Machine-learning estimates, not calculations

| Compound | Space group | System | Functional | Remark | Trap level Et − Ev (3-/5-) [eV] |
|---|---|---|---|---|---|
| ordered Hf0.5Zr0.5O2 | Pc | K_Zr-Ca_Hf pair, ordered alloy phase | estimated DFT-HSE06 | shallow levels aren't counted | 2.22 |